* Pd$_{2}$Si(11$\bar{2}$1) with a Pt$_{3}$Sn(111) overlayer: ML-r²SCAN+rVV10 (remark: this method failed a lab check) separation work 3.02 J/m2
* Ir(111) on BaSO4(001) (baryte structure): ML-r²SCAN+rVV10 (remark: this method failed a lab check) separation work 0.57 J/m2
* Li$_{3}$PO$_{4}$(110) with an In(101) overlayer: ML-r²SCAN+rVV10 (remark: this method failed a lab check) separation work 0.31 J/m2
* V-terminated V$_{3}$Si(001) with a Cr(110) overlayer: ML-r²SCAN+rVV10 (remark: this method failed a lab check) separation work 4.19 J/m2